tetragonal Co12 Fe3 Rh16 Zr3 in P4/mmm was studied in ML-r²SCAN, where its compression modulus equals 210 GPa.
V(110) on ZnO(10−10) (wurtzite structure) was studied in ML-r²SCAN+rVV10 with HSE06 band edges, where its electron barrier height equals -0.29 eV.
P3121 Te(10-10) on P-3m1 La2O3(0001) was studied in ML-r²SCAN+rVV10 (remark: this method failed a lab check), where its work of separation equals 0.35 J/m^2.
cubic F3 V1 Zn1 in Pm-3m was studied in ML-r²SCAN+U, where its electron effective mass m* equals 0.48 m0.
Within ML-r²SCAN+rVV10, the (110) surface of Cd2TeSe in P-4m2 is found to have an ionization potential (IP) of 5.73 eV.
Within ML-r²SCAN+rVV10, Cs2RbTlCl6 in Fm-3m is found to have an electron effective mass m* of 0.70 m0.
SrCo on amorphous HfSiO4 was studied in ML-r²SCAN (remark: a learned potential made the glass; this method failed a lab check), where its effective work function equals 3.65 eV.
Fm-3m YSb(100) on P63/mmc MoTe2(0001), fit 2 was studied in ML-r²SCAN+rVV10 (remark: this method failed a lab check), where its work of separation equals 0.38 J/m^2.